ML estimates for real and hypothetical materials (not calculations).

crystal & space group & theory & remark & result \\
\hline
Hf₂₁.₃Al₁₆Zr₃.₇O₂₉.₅N₂₉.₅ glass & - & ML-r²SCAN+rVV10 & a learned potential made the glass & mean bond distance 2.047 angstrom \\
SrZnGe & P6₃/mmc, #194 & ML-DFT-r2SCAN & - & ħω_p,min 0.86 eV \\
CuHg₈Zn₇O₁₆ & P1̄, #2 & ML-r²SCANh & - & maximum local magnetic moment 0.69 μB \\
LaInGaFeRu & I4/mmm, #139 & ML-DFT-r2SCAN & - & absorptive part of the interband relative permittivity at 1.25 eV 27.6 \\
Mg₁₀Zn₄In₆Pd₃Au₂ & C2/m, #12 & ML-DFT-r2SCAN & - & absorptive part of the interband relative permittivity at 1.5 eV 27.7 \\
Au₅In₂Ga & P1, #1 & ML-DFT-r2SCAN & - & absorptive part of the interband relative permittivity at 1.5 eV 32.3 \\
ZrMn2Cd2GeO8 & P-1 & ML-r²SCAN+U & - & vibrational Helmholtz free energy at 100 K 57.2 meV per atom \\
Ca₃VO₄ & R3̄m, #166 & ML-r²SCAN+U & - & predicted lowest direct bandgap 2.53 eV \\